Surrogate-model predictions

ML-r2SCAN+rVV10 predicts that Pm-3m HfIr3(111) on Fm-3m Rb2Se(111) (remark: this method failed a lab check: work of separation) has a work of separation of 1.01 J/m². ML-r2SCAN+rVV10 gives tetragonal Ba2Nb5O9 (001) on an orthorhombic Pd2B (010) substrate a work of separation of 1.43 J/m². ML-r2SCAN+rVV10 predicts that cubic PtSn2 (111) on a tetragonal TaO2 (100) substrate has a work of separation of 0.41 J/m². ML-r2SCAN+rVV10 gives tetragonal YSi2 (001) on a cubic CdSe (100) substrate (remark: this method failed a lab check: work of separation) a work of separation of 0.95 J/m². ML-r2SCAN+rVV10 gives K(110) on Hf-ended SrHfO3(010) (orthorhombic perovskite structure) (remark: this method failed a lab check: a work of adhesion's change between two substrates) a work of separation of 0.7 J/m². ML-r2SCAN+rVV10 predicts that cubic CoSi2 (110) on a rhombohedral NaLuS2 (10-14) substrate (remark: this method failed a lab check: work of separation) has a work of separation of 0.94 J/m². ML-r2SCAN+rVV10 gives cubic Pd3Sn (100) on an orthorhombic PtF4 (010) substrate (remark: this method failed a lab check: work of separation) a work of separation of 1.6 J/m². ML-r2SCAN+rVV10 predicts that Hf (0001)/CrB-type NbB (111) (remark: this method has passed no lab check, and failed one on pairs that react) has a work of separation of 4.71 J/m². ML-r2SCAN+rVV10 predicts that orthorhombic YSi (111) on a cubic Fe (100) substrate has a work of separation of 3.74 J/m². ML-r2SCAN+rVV10 gives Pnma YF3(010) on I-42d CuGaSe2(110) a work of separation of 0.34 J/m². ML-r2SCAN+rVV10 predicts that hexagonal Re (0001) on a cubic CsHgF3 (110) substrate (remark: this method failed a lab check: work of separation) has a work of separation of 1.61 J/m². ML-r2SCAN+rVV10 predicts that hexagonal TaB2 (10-11) on a tetragonal KInTe2 (110) substrate (remark: this method failed a lab check: work of separation) has a work of separation of 1.06 J/m². ML-r2SCAN+rVV10 gives I4/mmm Ca4Bi2O(001) on Pnma SrCO3(101) a work of separation of 0.51 J/m². ML-r2SCAN+rVV10 predicts that Fm-3m VH2(110) on Pm-3n Nb3Sn(100) has a work of separation of 3.35 J/m². ML-r2SCAN+rVV10 predicts that I4/mmm Pa(101) on P42/mnm ZnF2(100) (remark: this method failed a lab check: work of separation) has a work of separation of 2.93 J/m². ML-r2SCAN+rVV10 gives Pm-3m ErMg(110) on P21/c LaTaO4(001) (remark: this method failed a lab check: work of separation) a work of separation of 1.7 J/m². ML-r2SCAN+rVV10 predicts that R-3m Bi2Te2S(0001) on R-3m Bi2Te2Se(0001) has a work of separation of 0.3 J/m². ML-r2SCAN+rVV10 gives trigonal Ni2In3 (0001) on a hexagonal TaB2 (10-11) substrate a work of separation of 1.88 J/m². ML-r2SCAN+rVV10 predicts that MAX-phase Ti2AlN (0001) on a cubic SrSe (100) substrate (remark: this method failed a lab check: work of separation) has a work of separation of 1.27 J/m². ML-r2SCAN+rVV10 gives cubic LaMg (111) on a WC-type MoP (0001) substrate a work of separation of 3.18 J/m². ML-r2SCAN+rVV10 gives monoclinic NdSe2 (100) on an orthorhombic BiInO3 (110) substrate a work of separation of 0.76 J/m². ML-r2SCAN+rVV10 predicts that Pm-3m Sr3SnO(110) on F-43m CdTe(110) (remark: this method failed a lab check: work of separation) has a work of separation of 0.9 J/m². ML-r2SCAN+rVV10 gives Co(0001) on KTaO3(110) (cubic perovskite structure) (remark: this method failed a lab check: a work of adhesion's change between two substrates) a work of separation of 1.12 J/m². ML-r2SCAN+rVV10 predicts that hexagonal Nb4AlC3 (0001) on a cubic LaH2 (111) substrate has a work of separation of 2.21 J/m². ML-r2SCAN+rVV10 gives cubic SnTe (100) on a monoclinic B4C (010) substrate a work of separation of 2.82 J/m². ML-r2SCAN+rVV10 predicts that fcc Ac (110) on a tetragonal TiAl (110) substrate has a work of separation of 1.74 J/m². ML-r2SCAN+rVV10 predicts that P63/m Nb3S4(10-10) on Pm-3m NdCd(110) has a work of separation of 1.86 J/m². ML-r2SCAN+rVV10 predicts that Pt3Sn (111)/fluorite-type CoSi2 (111) (remark: this method has passed no lab check, and failed one on pairs that react) has a work of separation of 3.25 J/m². ML-r2SCAN+rVV10 predicts that cubic Co2MnSi (111) on a rock-salt KH (100) substrate (remark: this method failed a lab check: work of separation) has a work of separation of 1.13 J/m². ML-r2SCAN+rVV10 gives tetragonal WSi2 (110) on a bcc Li (110) substrate a work of separation of 2.03 J/m². ML-r2SCAN+rVV10 predicts that CuZn (110)/B-terminated rhenium diboride-type ReB2 (0001) (remark: this method has passed no lab check, and failed one on pairs that react) has a work of separation of 2.22 J/m². ML-r2SCAN+rVV10 predicts that NiAl (110)/wurtzite-type AlN (10−10) (remark: this method failed its lab check) has a work of separation of 2.27 J/m².